Formula & Symmetry & Theory & Coefficient of direct absorption for 589 nm light [per μm] \\
\hline
K$_3$CdCuSnTe$_5$ & No. 67 & ML-r2SCAN+rVV10 shifted to the HSE06 gap & 12 \\
Ta$_2$Ni$_3$S$_8$ & No. 55 & ML-r2SCAN+rVV10 shifted to the HSE06 gap & 31 \\
CsUVCl6 & P312 & ML-r2SCAN+U+rVV10 shifted to the HSE06 gap & 0 \\
K$_3$PuGa$_3$Ag$_3$Cl$_{18}$ & No. 7 & ML-r2SCAN+U+rVV10 shifted to the HSE06 gap & 0 \\
CdZnS$_2$ & No. 122 & ML-r2SCAN shifted to the HSE06 gap & 0 \\
KSeO3F & P-3m1 & ML-r2SCAN shifted to the HSE06 gap & 0 \\
Cu4O(SO3)3 & P-1 & ML-r2SCAN shifted to the HSE06 gap & 0 \\
Mg$_2$OS & No. 122 & ML-r2SCAN shifted to the HSE06 gap & 0 \\
Cs$_{12}$Mg$_9$InSbBr$_{36}$ & No. 25 & ML-r2SCAN+rVV10 shifted to the HSE06 gap & 0 \\
C$_{16}$H$_{14}$Cl$_4$OAs & No. 2 & ML-r2SCAN+rVV10 shifted to the HSE06 gap & 0 \\
C$_{13}$H$_{20}$MgNO$_2$ & No. 2 & ML-r2SCAN+rVV10 shifted to the HSE06 gap & 0 \\
Ga$_2$O$_2$(CO$_3$) & No. 8 & ML-r2SCAN+rVV10 shifted to the HSE06 gap & 0 \\
Mg$_2$Ni$_4$Ge$_3$Se$_{12}$ & No. 12 & ML-r2SCAN shifted to the HSE06 gap & 10 \\
La$_3$AuSiSe$_7$ & No. 173 & ML-r2SCAN+rVV10 shifted to the HSE06 gap & 0 \\
Sc$_9$As$_4$H$_3$S$_6$O$_{12}$ & No. 11 & ML-r2SCAN+rVV10 shifted to the HSE06 gap & 0 \\
La$_4$Y$_2$S$_3$N$_6$ & No. 15 & ML-r2SCAN shifted to the HSE06 gap & 0 \\
Cs$_4$Y$_3$BiS$_8$ & No. 166 & ML-r2SCAN+rVV10 shifted to the HSE06 gap & 0 \\
K6ZnF12 & R-3 & ML-r2SCAN shifted to the HSE06 gap & 0 \\
Cd(SH)2 & P-3m1 & ML-r2SCAN+rVV10 shifted to the HSE06 gap & 0 \\
VH32C26NO2 & Pnnm & ML-r2SCAN+rVV10 shifted to the HSE06 gap & 0 \\
K$_2$LaCl$_5$ & No. 62 & ML-r2SCAN+rVV10 shifted to the HSE06 gap & 0 \\
Co2H3F & Pmc21 & ML-r2SCAN shifted to the HSE06 gap & 0 \\
BiLuS$_3$ & No. 161 & ML-r2SCAN shifted to the HSE06 gap & 0 \\
LiCuHfSe$_3$ & No. 62 & ML-r2SCAN shifted to the HSE06 gap & 5 \\